| Crystal | Functional | Remark | Formation energy per atom [eV/atom] |
|---|---|---|---|
| Ca–Bi–Zr–O glass (21.2 at.% Ca, 16.8 at.% Bi, 5.2 at.% Zr and 56.8 at.% O) | ML-r²SCAN+rVV10 | a learned potential made the glass | -2.45 |
| NiSiN glass (atomic ratio Ni:Si:N = 70:4:26) | ML-DFT (r2SCAN) | a learned potential made the glass | 0.10 |
| Si2SbTe2 glass | ML-r²SCAN+rVV10 | a learned potential made the glass | 0.08 |
| GeSbTe glass (atomic ratio Ge:Sb:Te = 28:12:60) | ML-r²SCAN+rVV10 | a learned potential made the glass | 0.05 |
| amorphous Bi52Ti48 oxide | ML-r²SCAN+rVV10 | a learned potential made the glass | -2.40 |
| SnSiTe glass (atomic ratio Sn:Si:Te = 38:51:11) | ML-r²SCAN+rVV10 | a learned potential made the glass | 0.15 |
| SbTeS glass (atomic ratio Sb:Te:S = 20:67:13) | ML-r²SCAN+rVV10 | a learned potential made the glass | 0.03 |
| TiSiC glass (atomic ratio Ti:Si:C = 21:62:17, 1.937 g/cc) | ML-r²SCAN+rVV10 | a learned potential made the glass | 0.10 |
| Te–Ta–O glass (23.3 at.% Te, 8.6 at.% Ta and 68.1 at.% O) | ML-r²SCAN+rVV10 | a learned potential made the glass | -1.67 |
| amorphous W73Y27 | ML-DFT (r2SCAN) | a learned potential made the glass | 0.48 |
| amorphous Si71Ta29 at 2.279 g/cm³ | ML-r²SCAN+rVV10 | a learned potential made the glass | 0.13 |
| glassy FeTaB (atomic ratio Fe:Ta:B = 62:5:33) | ML-DFT (r2SCAN) | a learned potential made the glass | -0.04 |